Estimated by a model fitted to DFT

F-43m ZnTe(110) on Pnnm OsP2(101) | ML-predicted r2SCAN+rVV10 | ideal work of separation 1.01 J m-2
Fm-3m Rb2Te(111) on R-3m Ba3As2O8(0001) | ML-predicted r2SCAN+rVV10 | ideal work of separation 0.7 J m-2
Fm-3m Co2MnSi(110) on Cmce CoGe2(110) | ML-predicted r2SCAN+rVV10 | ideal work of separation 3.27 J m-2
tetragonal CoPt(100) deposited on tetragonal AgInSe2(110) | ML-predicted r2SCAN+rVV10 (remark: this method failed a lab check: work of separation) | ideal work of separation 1.88 J m-2
hexagonal HfB2(10-11) deposited on tetragonal AgGaSe2(101) | ML-predicted r2SCAN+rVV10 (remark: this method failed a lab check: work of separation) | ideal work of separation 1.58 J m-2
hexagonal Ni3N(0001) deposited on hexagonal NiSb(0001) | ML-predicted r2SCAN+rVV10 | ideal work of separation 3.61 J m-2
P63/mmc Sr(10-11) on P-3m1 CaCd2As2(10-11) | ML-predicted r2SCAN+rVV10 (remark: this method failed a lab check: work of separation) | ideal work of separation 1.44 J m-2
I4/mcm Hf2Si(211) on Pm-3m ThRh3(100) | ML-predicted r2SCAN+rVV10 | ideal work of separation 5.57 J m-2
fcc Cu(110) deposited on trigonal Ti6O(0001) | ML-predicted r2SCAN+rVV10 | ideal work of separation 4.1 J m-2
Pm-3m HoHg(100) on P-31c Ti3O(0001) | ML-predicted r2SCAN+rVV10 | ideal work of separation 3.29 J m-2
tetragonal Sn(100) deposited on cubic LaSb(100) | ML-predicted r2SCAN+rVV10 | ideal work of separation 1 J m-2
cubic RhSi(100) deposited on rhombohedral NaTlO2(10-14) | ML-predicted r2SCAN+rVV10 (remark: this method failed a lab check: work of separation) | ideal work of separation 1.92 J m-2
hexagonal LaGa2(10-12) deposited on rhombohedral KLaO2(10-14) | ML-predicted r2SCAN+rVV10 (remark: this method failed a lab check: work of separation) | ideal work of separation 0.88 J m-2
P63/mmc Ti2AlN(0001) on Pnnm InS(010) | ML-predicted r2SCAN+rVV10 (remark: this method failed a lab check: work of separation) | ideal work of separation 3.89 J m-2
P42/mnm Ti2N(111) on P-6m2 InSe(0001) | ML-predicted r2SCAN+rVV10 (remark: this method failed a lab check: work of separation) | ideal work of separation 2.13 J m-2
hexagonal Mo2GaC(0001) deposited on orthorhombic Pd3Te2(010) | ML-predicted r2SCAN+rVV10 | ideal work of separation 3.44 J m-2
cubic YPt3(100) deposited on tetragonal AlGaAs2(001) [zincblende (100)] | ML-predicted r2SCAN+rVV10 (remark: this method failed a lab check: work of separation) | ideal work of separation 2.5 J m-2
trigonal Ni2In3(10-10) deposited on rock-salt KF(100) | ML-predicted r2SCAN+rVV10 (remark: this method failed a lab check: work of separation) | ideal work of separation 0.33 J m-2
cubic Ta3Al2C(110) deposited on fcc Pt(110) | ML-predicted r2SCAN+rVV10 | ideal work of separation 6.16 J m-2
cubic Ir3Ge7(110) deposited on cubic SnF3(110) | ML-predicted r2SCAN+rVV10 (remark: this method failed a lab check: work of separation) | ideal work of separation 1.08 J m-2
Pm-3m YAg(100) on Pm-3m CuAu3(100) | ML-predicted r2SCAN+rVV10 | ideal work of separation 3.72 J m-2
cubic ThN(100) deposited on cubic Rb2SnCl6(111) | ML-predicted r2SCAN+rVV10 (remark: this method failed a lab check: work of separation) | ideal work of separation 2.03 J m-2
monoclinic ZrTe3(001) deposited on cubic YZn(110) | ML-predicted r2SCAN+rVV10 | ideal work of separation 1.53 J m-2
anti-ThCr2Si2-type Gd2BiO2(101) deposited on scheelite-type CaZnF4(001) | ML-predicted r2SCAN+rVV10 (remark: this method failed a lab check: work of separation) | ideal work of separation 1.34 J m-2